{"compound": "Lu37S20Se19Te24 glass", "method": "ML-r2SCAN+rVV10", "remark": "a learned potential made the glass", "formation energy [eV/atom]": -1.51}
{"compound": "Si0.5Y0.24Mg0.19Al0.07OxNy glass (N/(N+O) = 0.2)", "method": "ML-r2SCAN+rVV10", "remark": "a learned potential made the glass", "formation energy [eV/atom]": -2.82}
{"compound": "glassy Mo53W32Y15", "method": "ML-r2SCAN", "remark": "a learned potential made the glass", "formation energy [eV/atom]": 0.41}
{"compound": "Ge39In22S39 glass", "method": "ML-r2SCAN+rVV10", "remark": "a learned potential made the glass", "formation energy [eV/atom]": -0.24}